* CdSn2GeAs8Pb2 (P4mm): ML-r2SCAN+rVV10 bulk elastic modulus 40.7 GPa
* La1 Nd1 O6 Y2 (P4mm, tetragonal): ML-DFT (r2SCAN) bulk elastic modulus 127 GPa
* Li6MnO4 (R32): ML-r2SCAN+U bulk elastic modulus 89 GPa
* As1 Na1 Te2 (I41md, tetragonal): ML-r2SCAN+rVV10 bulk elastic modulus 24.5 GPa
* Ca2 In3 Mn1 Pd2 (Fm-3m, cubic): ML-DFT (r2SCAN) bulk elastic modulus 66 GPa
* Al3 Li3 Mo2 (P4mm, tetragonal): ML-DFT (r2SCAN) bulk elastic modulus 73 GPa
* Bi1 Hf7 O32 Zr8 (P-42m, tetragonal): ML-DFT (r2SCAN) bulk elastic modulus 200 GPa
* B2 Se1 Te3 Zn1 (P1, triclinic): ML-r2SCAN+rVV10 bulk elastic modulus 55 GPa
* Ge3 In2 Ir4 Nb1 (P-4m2, tetragonal): ML-DFT (r2SCAN) bulk elastic modulus 176 GPa
* Al11Fe4Ag5Ir4 (R-3m): ML-DFT (r2SCAN) bulk elastic modulus 142 GPa
* Al3 Ca2 Sn1 (R-3m, rhombohedral): ML-DFT (r2SCAN) bulk elastic modulus 57 GPa
* Ba5 Sr7 (C2/m, monoclinic): ML-DFT (r2SCAN) bulk elastic modulus 10.1 GPa
* F1 O2 Sb1 (P4/mmm, tetragonal): ML-DFT (r2SCAN) bulk elastic modulus 155 GPa
* B2 Mg1 N4 Th1 (R32, rhombohedral): ML-DFT (r2SCAN) bulk elastic modulus 161 GPa
* TaW2 (P-3m1): ML-DFT (r2SCAN) bulk elastic modulus 279 GPa
* SrAgP (Pnma): ML-r2SCAN+rVV10 bulk elastic modulus 66 GPa